# Machine-learning estimates for known or invented materials

ML-DFT (r2SCAN) predicts that SnSiB5 [Cm] has an electronic part of the relative permittivity at the r²SCAN level of 10.5.
ML-DFT (r2SCAN) predicts that orthorhombic Er₆Si₁₄Pb₃S₂₀ [Pnma, orthorhombic] has a high-frequency relative permittivity of 8.7.
ML-DFT (r2SCAN) predicts that tetragonal cerium(IV) germanate [I4₁/amd, tetragonal] has an electronic part of the relative permittivity at the r²SCAN level of 5.21.
ML-r2SCAN and r2SCAN+rVV10 predicts that trigonal GeAsSe₃ [P3̄1m, trigonal] has a high-frequency relative permittivity of 12.7.